To the reader: each result here is what a machine-learned model estimates the named functional would give, not a calculation or measurement. Some random noise has been added.

For a system consisting of Fe incorporated on the Mg sublattice complexed with the Mg vacancy in MgO, the ML-HSE06 E_bind (neutral defects, positive means attraction) is 3.84 eV.
For a vacancy of O next to interstitial B in InGaZnO4 (P2/m, an ordered alloy), the ML-HSE06 pairing energy (neutral defects, energy released on pairing) is 0.58 eV.
In the case of a nearest-neighbor Re_Be–Sb_O pair in wurtzite beryllium monoxide (P6₃mc), the binding energy (positive if they attract) (between neutral defects) from ML-HSE06 is 5.8 eV.
Within ML-HSE06, the binding energy of the complex (neutral pair from neutral constituents, positive means attraction) for a substitutional Ba impurity at the Si site neighboring a substitutional Co impurity at the Si site in 4H-silicon carbide comes to about 0.8 eV.
The ML-HSE06 prediction for the pair binding energy (isolated defects minus complex) for neutral pair from neutral constituents of the Co_Sn–Ga_Sn center in α-stannous oxide (P4/nmm) is 0.6 eV.
ML-HSE06 predicts the pair binding energy (positive if bound) for neutral defects for the Ba–Pt complex (Ba_Sn–Pt_i) in rutile SnO2 (P42/mnm, tetragonal) to be 4.7 eV.
Estimated binding energy (positive if they attract) (between neutral defects) for Sr on In's site next to interstitial B in bixbyite In2O3 (Ia-3) (ML-HSE06): about 3.6 eV.
For a system consisting of Pt at an interstitial site next to Cu at an interstitial site (Pt$_\text{i}$–Cu$_\text{i}$) in rhombohedral AlLaO$_{3}$, the ML-HSE06 association energy for neutral pair from neutral constituents (> 0 is attractive) is 0.8 eV.
Question: For Re on Sn's site next to vanadium on Sn's site in rutile SnO2 (P42/mnm), what is the binding energy Eb for neutral pair from neutral constituents (positive if bound) in ML-HSE06? Answer: about 1.6 eV.
For the lithium–titanium complex (Li_{i}–Ti_{i}) in gallium(III) antimonide, we find the ML-HSE06 pair binding energy (neutral defects, energy cost of separating the pair) to be 1.0 eV.
For a defect pair of a fluorine substitutional on nitrogen and a strontium substitutional on boron (FN–SrB) in zinc blende BN, the pairing energy (positive if bound) for neutral defects expected from ML-HSE06 is 6.4 eV.
For Mg on Hf's site next to interstitial Na in monoclinic HfO2 (P21/c), the Eb (positive = bound) for neutral defects expected from ML-HSE06 is 5.6 eV.
System: Se on O's site next to interstitial Pt in anatase TiO2 (I41/amd); functional: ML-HSE06; binding energy (isolated defects minus complex) for neutral defects: 0.29 eV.
